formula; symmetry; case; functional; remark; result
Cs4Li2SiAs2S2; P2/c, #13; -; ML-r²SCAN+rVV10; -; shear modulus G 10.8 GPa
Sc4HfIr5; P4/mmm, #123; -; ML-r2SCAN; -; compression modulus 187 GPa
Y6Ti2Zn19Cu9Au6; P-4m2, #115; -; ML-r2SCAN; -; compression modulus 108 GPa
YMg2Fe8Bi; P3m1, #156; -; ML-r2SCAN; -; compression modulus 93 GPa
AlBrF4; P21/c, #14; -; ML-r2SCAN; -; E_form -2.72 eV per atom
C9H20Br5Mg; I-4; -; ML-HSE06; -; estimated energy band gap 4.87 eV
Fe3Pt on AlN(0001); -; -; ML-r2SCAN; -; interfacial energy 3.08 J/m2
interface of CdS0.25Se0.4375Te0.3125 with Hg0.0625Zn0.8125Mg0.125Te, strained to GaSb (110); -; -; ML-HSE06 with spin–orbit coupling; this method failed a lab check; valence-band offset (CdS0.25Se0.4375Te0.3125 minus Hg0.0625Zn0.8125Mg0.125Te) -0.42 eV
Y6PtBi2; P-62m, #189; neutral V(Pt), under platinum-rich conditions; ML-r2SCAN; -; energy of formation 3.41 eV
Ti2VPdC2; Cmcm, #63; (100)-oriented surface; ML-r2SCAN; -; specific surface energy 2.23 J/m2
NiSe15; P-1, #2; (01-2)-oriented surface; ML-r²SCAN+rVV10; -; ionization potential (IP) 5.22 eV
ErCrO4(OH); P21/c, #14; -; ML-HSE06; -; electronic contribution to the dielectric constant 3.70
W3O5; P-3m1, #164; -; ML-r2SCAN; -; ε_∞ (r2SCAN) 9.5
RaTa2O6; C2/m, #12; (010)-oriented surface, from the bulk band edges; ML-HSE06; -; ionization potential (IP) 7.26 eV
BeAl2ZrN4; I-4; temperature: 300; ML-r2SCAN; -; isotope-pure κ_ph at room temperature, averaged over directions (BTE, r2SCAN) 31.2 W/mK
CdGaAs4; Pna21, #33; (110)-oriented surface; ML-r2SCAN; -; ionization potential (IP) 4.87 eV